1. YTe/AlGaN2(10-10) Schottky junction: ML-r2SCAN with HSE06 band edges (remark: this method failed a lab check) n-SBH 1.5 eV
2. MgB2/AlGaN2(10-10) Schottky junction: ML-r2SCAN with HSE06 band edges (remark: this method failed a lab check) n-SBH 2.0 eV
3. ScRh3/InGaP2(110) Schottky junction: ML-r2SCAN with HSE06 band edges (remark: this method failed a lab check) n-SBH 0.8 eV
4. CaAu5/Ge(110) Schottky junction: ML-r2SCAN with HSE06 band edges (remark: this method failed a lab check) n-SBH 0.6 eV